# Values estimated by a neural network for possibly hypothetical materials

GaCoO3 (R-3) was studied in ML-r²SCAN+U, where its estimated direct band gap deformation potential ∂E_g,dir/∂ln V equals -2.9 eV.